Machine-learning estimates, not calculations

Q: What does ML-estimated HSE06 give for a vacancy–Li defect pair (V(Ga)–Liᵢ) in GaN (remark: shallow levels aren't counted)?
A: The trap depth E_c − E_t (0/+) is 2.53 eV.

Task: estimate the ML-HSE06 result for N on O's site next to W on Al's site in α-Al2O3 (R-3c) (remark: shallow levels aren't counted).
Answer: trap depth E_c − E_t (2+/3+) 7.61 eV

Task: estimate the ML-predicted HSE06 result for a Mg–H defect pair (Mg(Ce)–Hᵢ) in fluorite CeO₂ (remark: shallow levels aren't counted).
Answer: trap depth E_c − E_t (−/+) 2.55 eV

Q: What does ML-predicted HSE06 give for a Nb–Cu defect pair (Nb(Ga)–Cuᵢ) in GaAs (remark: shallow levels aren't counted)?
A: The trap depth E_c − E_t (2+/3+) is 1.25 eV.